These notes report only estimates from a machine-learned model of what the named methods would give, not calculations or measurements. Some random noise has been added.

The entry for the Ni (001)/Ta-terminated TaN (0001) (ε-TaN structure) interface with a sheet density of 7.5e14 oxygen atoms per cm² (remark: this method has passed no lab check, and failed one on pairs that react) records the ML-r²SCAN+rVV10 work of adhesion (energy per area to part the interface into relaxed surfaces, leaving the impurity where the energy is lower) as 2.4 J/m2.
Density functional theory with ML-r2SCAN meta-GGA puts the relaxed work of separation (impurity left on the energetically preferred surface) for an interface holding nitrogen at a dose of 2.1e14 cm^-2 between Tl (0001) and Pd<sub>2</sub>Si (0001) (Fe2P type) (remark: not checked against measurements) at 1.46 J/m2.
For antimony at a site normally held by Si at the plane of contact between TaSn<sub>2</sub> and Si (100) (remark: an idealized interface), we find the ML-r2SCAN meta-GGA interfacial dopant segregation energy to be -1.56 eV.
The ML-r2SCAN meta-GGA number for the work of separation after relaxation of the Cu (001)/Sb<sub>2</sub>O<sub>3</sub> (100) (valentinite type) boundary decorated with carbon at 9.0 atoms per nm² (remark: not checked against measurements) is 0.01 J/m2.
The ML-HSE06 hybrid DFT data give the Eb (positive means attraction) for neutral defects for the (Ru_i + Li_i) complex in rutile (titanium(IV) oxide) as 0.4 eV.
Method: ML-r²SCAN+rVV10; property: relaxed separation work; structure: the Os (0001)/BeO (11-20) (wurtzite type) interface with chlorine at a coverage of 0.58 ML (remark: this method failed a lab check: a work of adhesion's change between two substrates); value: about 0.52 J/m2.
For a vacancy whose nearest neighbours include one Se and two Zn in diamond cubic Si (Fd-3m), the ML-HSE06 hybrid DFT cluster binding energy (isolated neutral vacancy and dopants minus the neutral cluster) is 6.18 eV.
For fluorine in an interstitial position paired with hafnium in an interstitial position (F<sub>i</sub>–Hf<sub>i</sub>) in rutile (titanium dioxide), the association energy (positive = bound) for neutral pair from neutral constituents at the ML-HSE06 hybrid DFT level of theory is 4.1 eV.
System: the complex formed by a Si atom occupying an O lattice site and a Be atom occupying a Sr lattice site (Si_O–Be_Sr) in tetragonal SrTiO3; functional: ML-HSE06 hybrid DFT; pairing energy (> 0 is attractive) for neutral pair from neutral constituents: about 2.3 eV.
In the ML-HSE06 hybrid DFT description of the aluminum–scandium complex (Al(i)–Sc(i)) in C-type yttrium oxide, the Eb (neutral defects, positive means attraction) is 0.05 eV.
The association energy (positive if bound) for neutral defects that ML-HSE06 hybrid DFT assigns to a Zr interstitial next to S substituting for As in CuAu-I ordered In0.5Ga0.5As (P-4m2, atomically ordered alloy) is about 0.1 eV.
Note that the ML-HSE06 hybrid DFT pair binding energy for neutral pair from neutral constituents (energy released on pairing) for a defect pair of a Sc interstitial and a Ta interstitial in corundum (Al2O3) is about 1.58 eV.
At the ML-HSE06 hybrid DFT level, the total neutral-cluster binding energy for a complex of one vacancy and one Te and one In on adjoining lattice sites in diamond cubic Si (Fd3̄m, cubic) is 5.00 eV.
Q: What is the ML-r2SCAN meta-GGA relaxed separation work (lower of the values for leaving the impurity on the film or on the substrate) for Ni (001) in contact with LiTaO<sub>3</sub> (11-20) (lithium niobate type) across an interface containing sulfur at 0.14 monolayer coverage (remark: not checked against measurements)? A: 0.6 J/m2.
At the ML-r2SCAN meta-GGA level, the relaxed film-substrate work of separation for TiN (001) on TiSi-terminated Ti<sub>5</sub>Si<sub>3</sub> (0001) (Mn5Si3 type) with nitrogen at 0.43 monolayer coverage between them (remark: not checked against measurements) is 0.7 J/m2.
The solute segregation energy (energy with the dopant at its preferred interface site less that with it in the semiconductor) obtained with ML-r2SCAN meta-GGA for a single silicon atom replacing Ge at the junction of Li and Ge (110) (remark: an idealized interface) is about -0.2 eV.
For reference, the ML-r²SCAN+rVV10 work of separation after relaxation for Pt (001) on SrF<sub>2</sub> (111) (fluorite type) with fluorine impurities at 8.7e14 cm⁻² between them (remark: this method failed a lab check: a work of adhesion's change between two substrates) is about 0.7 J/m2.
